formula  symmetry  case  functional  remark  (-/0) acceptor level above the valence band [eV]
Ca2La2O5  Cmcm  O vacancy  ML-r2SCAN with HSE06 band edges  further charges may be stable  4.54
CsTe$_{4}$MoIr  P$\bar{1}$  V$_\text{Te}$ center  ML-r2SCAN with HSE06 band edges  further charges may be stable  0.81